Pu3Mn4IrO16 (Immm) / ML-r2SCAN+U / ratio of bulk modulus to shear modulus: 2.2
Al5Rh4Zn (P4/mmm, #123) / ML-DFT-r2SCAN / ratio of bulk modulus to shear modulus: 1.9
Sr3Au2Rh2Sb4 (P-3m1) / ML-r2SCAN+rVV10 / ratio of bulk modulus to shear modulus: 2.4
Ba2AcReO6 (Fm-3m) / ML-DFT-r2SCAN / ratio of bulk modulus to shear modulus: 3.6